Surrogate-model predictions

Calculations on orthorhombic Sb2S3(100) with a monoclinic Pt5Se4(001) overlayer with estimated r2SCAN+rVV10 (remark: this method failed a lab check: work of separation) yield an ideal work of separation (W_sep) of 0.4 J/m2.

With estimated r2SCAN+rVV10, we obtain for orthorhombic Ca3SiO(001) with a bcc W(110) overlayer (remark: this method failed a lab check: work of separation) an ideal work of separation (W_sep) of 1.3 J/m2.